We used a machine-learned model to estimate what the named method would give for every value below; these are not calculations or measurements. Some random noise has been added.

Checked the ML-HSE06 binding energy (energy released when two neutral defects form a neutral pair) for S occupying one Si site adjacent to the C_Si substitutional defect in SiGe (F-43m) and got 0.26 eV.
Here the work of separation for Rh(111) bonded to LiTaO3(10-10) (lithium niobate structure) with an amount of N equivalent to 0.21 ML in between (remark: not checked against measurements) is given by ML-r2SCAN as 0.5 J/m².
Method: ML-HSE06; property: association energy (energy released on pairing, with all species neutral); structure: a vacancy left by a missing O atom in rutile GeO2 after capturing interstitial Sc; value: about 0.67 eV.
In this work, the defect binding energy (pair and separate parts all uncharged, positive means bound) for a complex of substitutional Ge on the Ca site and the Mn interstitial at nearest-neighbour separation in CaF2 at the ML-HSE06 level is 2.5 eV.
Within the ML-r2SCAN approximation, the solute segregation energy (energy with the dopant at its preferred interface site less that with it in the semiconductor) for Ga on the Si sublattice at the interface that Si(001) forms with CaGe (CrB type) (remark: an idealized interface) takes the value -0.8 eV.
Our ML-r2SCAN estimate of the relaxed work of adhesion for In(101) deposited over H at a coverage of 2/3 ML on TaSi2(11-21) (C40 structure) (remark: not checked against measurements) is 1.0 J/m2.
When β-YF3-type YF3(001) coated with RuAl(110), with Ti at 9.2 atoms per nm² at the boundary (remark: this method failed a lab check: a work of adhesion's change between two substrates) is treated with ML-r2SCAN+rVV10, the relaxed film-substrate work of separation is 1.3 J/m2.
